ML estimates for materials that may not exist.

When TaAu₂Se₂ (space group Pnma, orthorhombic) is calculated with ML-r²SCAN+rVV10, the ΔHf is -0.39 eV atom⁻¹. We ran ML-r²SCAN+rVV10 on ScAl₇Te₁₂ (space group Pm, monoclinic) and found that its ΔHf is -0.61 eV atom⁻¹.